Within ML-r2SCAN meta-GGA, Sr23.1Si14.6Mg9.4O35.5N17.5 glass (remark: a learned potential made the glass) is found to have a formation energy per atom of -2.34 eV atom⁻¹.

Within ML-r²SCAN+D3, germanium-arsenic-tellurium-selenium glass (8 at.% Ge, 63 at.% As, 12 at.% Te and 17 at.% Se) (remark: a learned potential made the glass) is found to have a formation energy per atom of 0.07 eV atom⁻¹.

Si18.9Al12.9Ta3.1O65 glass was studied in ML-r2SCAN meta-GGA (remark: a learned potential made the glass), where its formation energy per atom equals -2.96 eV atom⁻¹.

antimony-tellurium-selenium glass (30 at.% Sb, 9 at.% Te and 61 at.% Se) was studied in ML-r²SCAN+D3 (remark: a learned potential made the glass), where its formation energy per atom equals -0.11 eV atom⁻¹.

Within ML-r2SCAN meta-GGA, Si21.7Al10Y3.9O64.3 glass (remark: a learned potential made the glass) is found to have a formation energy per atom of -3.06 eV atom⁻¹.

arsenic-selenium glass (16 at.% As and 84 at.% Se) was studied in ML-r²SCAN+D3 (remark: a learned potential made the glass), where its formation energy per atom equals 0.05 eV atom⁻¹.

Within ML-r²SCAN+D3, gallium-germanium-arsenic-tellurium-sulfur glass (11 at.% Ga, 18 at.% Ge, 36 at.% As, 27 at.% Te and 8 at.% S) (remark: a learned potential made the glass) is found to have a formation energy per atom of -0.05 eV atom⁻¹.

Within ML-r2SCAN meta-GGA, Ti11.9Si9.4Ta8.7La2.3O67.7 glass (remark: a learned potential made the glass) is found to have a formation energy per atom of -2.98 eV atom⁻¹.

amorphous As87Sr13 oxide was studied in ML-r2SCAN meta-GGA (remark: a learned potential made the glass), where its formation energy per atom equals -1.93 eV atom⁻¹.

Within ML-r2SCAN meta-GGA, amorphous silicon yttrium aluminum scandium oxide (Si0.66Y0.15Al0.11Sc0.08O1.83) (remark: a learned potential made the glass) is found to have a formation energy per atom of -3.12 eV atom⁻¹.

Within ML-r2SCAN meta-GGA, amorphous Si40Sr37Ti23 oxynitride with 20% N (remark: a learned potential made the glass) is found to have a formation energy per atom of -2.76 eV atom⁻¹.

Within ML-r2SCAN meta-GGA, amorphous Sb89Ta11 oxynitride with 30% N (remark: a learned potential made the glass) is found to have a formation energy per atom of -1.36 eV atom⁻¹.

Within ML-r²SCAN+D3, germanium-silicon-tellurium-selenium glass (19 at.% Ge, 9 at.% Si, 42 at.% Te and 30 at.% Se) (remark: a learned potential made the glass) is found to have a formation energy per atom of -0.08 eV atom⁻¹.

Al18.9Sc12.7Si6.9O61.4 glass was studied in ML-r2SCAN meta-GGA (remark: a learned potential made the glass), where its formation energy per atom equals -3.27 eV atom⁻¹.

amorphous Mg96Ta4 oxynitride with 14% N was studied in ML-r2SCAN meta-GGA (remark: a learned potential made the glass), where its formation energy per atom equals -2.41 eV atom⁻¹.

Within ML-r²SCAN+D3, germanium-antimony glass (14 at.% Ge and 86 at.% Sb) (remark: a learned potential made the glass) is found to have a formation energy per atom of -0.01 eV atom⁻¹.